Estimated by a model fitted to DFT

Within ML-predicted r2SCAN+rVV10, the cubic Lu2Ti2O7(100)/pyrochlore Gd2Ti2O7(100) interface is found to have a work of separation of 1.66 J m⁻².

Within ML-predicted r2SCAN+rVV10, the cubic Pd3Sn(100)/orthorhombic BiInO3(010) interface (remark: this method failed a lab check: work of separation) is found to have a work of separation of 1.5 J m⁻².

P63/mcm Sc5Si3(0001) on P63/mmc Pt2B(0001) was studied in ML-predicted r2SCAN+rVV10, where its work of separation equals 3.75 J m⁻².

P6222 NbGe2(0001) on R-3c InF3(0001) was studied in ML-predicted r2SCAN+rVV10 (remark: this method failed a lab check: work of separation), where its work of separation equals 1.16 J m⁻².

Within ML-predicted r2SCAN+rVV10, the cubic Ir(100)/orthorhombic Y4C5(010) interface is found to have a work of separation of 4.47 J m⁻².

Within ML-predicted r2SCAN+rVV10, the hexagonal Ho(10-11)/hexagonal GaN(10-10) interface (remark: this method failed a lab check: work of separation) is found to have a work of separation of 2.96 J m⁻².

Y(0001) deposited on rutile-structured SnO2(100) was studied in ML-predicted r2SCAN+rVV10 (remark: this method failed a lab check: a work of adhesion's change between two substrates), where its work of separation equals 5.9 J m⁻².

Im-3m Mo(100) on P63/mmc Sr(10-10) was studied in ML-predicted r2SCAN+rVV10, where its work of separation equals 1.81 J m⁻².

Within ML-predicted r2SCAN+rVV10, the cubic YZn(111)/cubic LuRh2(111) interface is found to have a work of separation of 4.59 J m⁻².

Within ML-predicted r2SCAN+rVV10, the L21 Co2FeGa(100)/hexagonal TaSi2(10-10) interface is found to have a work of separation of 4.52 J m⁻².

Within ML-predicted r2SCAN+rVV10, the cubic HfO2(110)/cubic SnTe(110) interface is found to have a work of separation of 0.69 J m⁻².

Within ML-predicted r2SCAN+rVV10, the trigonal Zr5Te6(11-20)/trigonal MgI2(0001) interface (remark: this method failed a lab check: work of separation) is found to have a work of separation of 0.26 J m⁻².

the B2 YAg(111)/bcc V(100) interface was studied in ML-predicted r2SCAN+rVV10, where its work of separation equals 2.76 J m⁻².

the hexagonal Cr2AlC(0001)/D88 Ti5Si3(10-10) interface was studied in ML-predicted r2SCAN+rVV10, where its work of separation equals 5.25 J m⁻².

the cubic PtSn2(110)/SnSe(100) (Pnma) interface was studied in ML-predicted r2SCAN+rVV10 (remark: this method failed a lab check: work of separation), where its work of separation equals 0.61 J m⁻².

Within ML-predicted r2SCAN+rVV10, TiAl(101) deposited on ilmenite-structured MgTiO3(10−14) (remark: this method failed a lab check: a work of adhesion's change between two substrates) is found to have a work of separation of 1.67 J m⁻².

Within ML-predicted r2SCAN+rVV10, Zr(0001) deposited on MnP-structured PtSi(011) (remark: this method has passed no lab check, and failed one on pairs that react) is found to have a work of separation of 4.07 J m⁻².

the cubic BaSnO3(100)/rhombohedral KHoS2(0001) interface was studied in ML-predicted r2SCAN+rVV10, where its work of separation equals 0.66 J m⁻².

the orthorhombic IrSi(101)/tetragonal Fe2B(211) interface was studied in ML-predicted r2SCAN+rVV10, where its work of separation equals 4.25 J m⁻².

Within ML-predicted r2SCAN+rVV10, the monoclinic TaSb2(10-1)/trigonal Hf2N2S(0001) interface (remark: this method failed a lab check: work of separation) is found to have a work of separation of 0.5 J m⁻².

the hexagonal Ti2AlC(0001)/cubic Cs2PtCl6(111) interface was studied in ML-predicted r2SCAN+rVV10 (remark: this method failed a lab check: work of separation), where its work of separation equals 1.86 J m⁻².

Within ML-predicted r2SCAN+rVV10, Ce(001) deposited on Al-terminated γ-LiAlO2-structured LiAlO2(101) (remark: this method failed a lab check: a work of adhesion's change between two substrates) is found to have a work of separation of 2.25 J m⁻².

Within ML-predicted r2SCAN+rVV10, Pnma HfSi(110) on F-43m ZnTe(110) (remark: this method failed a lab check: work of separation) is found to have a work of separation of 1.04 J m⁻².

the fcc Rh(111)/cubic Rb2O(111) interface was studied in ML-predicted r2SCAN+rVV10 (remark: this method failed a lab check: work of separation), where its work of separation equals 0.72 J m⁻².